Crystal & Symmetry & Theory & Result \\
\hline
FeSe$_{2}$Y$_{6}$(30-32) & #189 & ML-RPBE & RPBE adsorption energy of NH$_{2}$ -1.6 eV \\
IS$_{2}$Se$_{2}$(001) & #12 & ML-DFT-r2SCAN & E$_{ads}$ of CO (r2SCAN) -0.1 eV \\
CoIrP(100) & #129 & ML-RPBE & adsorption energy of atomic nitrogen at the GGA-RPBE level 0.0 eV \\
AgRhTa$_{2}$Zr$_{2}$(110) & #82 & ML-RPBE & adsorption energy of atomic oxygen at the GGA-RPBE level -2.7 eV \\